rutile RuO₂(101) deposited on hexagonal ZnO(11-20) was studied in ML-r²SCAN+rVV10 (remark: this method failed a lab check), where its work of separation equals 1.56 J/m².